About these data: all values are estimated by a machine-learned model of the named method and are neither calculated nor measured. Some random noise has been added.

For a system consisting of the Cr_i defect adjacent to N at an interstitial site in SiGe, ordered as zinc blende (the real alloy is random), the surrogate HSE06 complex binding energy (sum of the two neutral formation energies minus that of the neutral pair) is 2.05 eV.
The stepwise interstitial binding energy obtained with surrogate HSE06 for a single vanadium interstitial trapped by a complex of one vacancy and one P on adjoining lattice sites in germanium (remark: all defects neutral) is about 3.9 eV.
For the pair binding energy (neutral charge states, negative if unbound) for the nearest-neighbour configuration of a single Mo interstitial and the Nb_Ge substitutional defect in germanium, the surrogate HSE06 value is 1.9 eV.
Surrogate HSE06 puts the neutral complex binding energy for the nearest-neighbour configuration of substitutional Li on the Ge site and substitutional Ta on the Ge site in germanium at about 2.19 eV.
The value we adopt for the surrogate HSE06 trapping energy (energy released when the neutral cluster binds one more neutral interstitial) of the defect in Ge (Fd-3m) made by adding an interstitial Na atom to the As3V cluster is 1.7 eV.
Our surrogate HSE06 estimate of the neutral-pair binding energy for the 1NN complex of the Ni_Ge substitutional defect with one Sb atom in place of a host Ge atom in SiGe, ordered as zinc blende (the real alloy is random) is about 1.35 eV.
If you need the interstitial-to-cluster binding energy for the Ga2V cluster in Ge with Cl at an interstitial site attached (remark: all defects neutral), surrogate HSE06 gives 3.9 eV.
Note on the nearest-neighbour configuration of Cr on a host lattice site and one Cu atom in place of a host Si atom in silicon: pairing energy (isolated neutral defects minus neutral pair, positive if bound) with surrogate HSE06 is 1.0 eV.
For a system consisting of a defect pair in silicon with W on a host lattice site next to H occupying one Si site, the surrogate HSE06 pair dissociation energy (energy needed to split the neutral pair into isolated neutral defects) is about 2.1 eV.
At the surrogate HSE06 level, the defect-pair binding energy for Ge (Fd-3m) containing Al at an interstitial site and one vanadium atom in place of a host Ge atom as nearest neighbours (remark: all defects neutral) is about 1.7 eV.
Surrogate HSE06 predicts the defect-defect binding energy for one O atom in an interstitial position in the first coordination shell of the Ta_Ge substitutional defect in germanium (remark: all defects neutral) to be about 2.0 eV.
For a system consisting of a complex of the As-on-Si substitution and As on the Si sublattice at nearest-neighbour separation in SiGe, ordered as zinc blende (the real alloy is random), the surrogate HSE06 neutral-state binding energy is 0.36 eV.
For Si (Fd-3m) with Mo on a host lattice site sitting right next to substitutional Co, we find the surrogate HSE06 association energy (energy released on pairing, with all species neutral) to be about 1.3 eV.
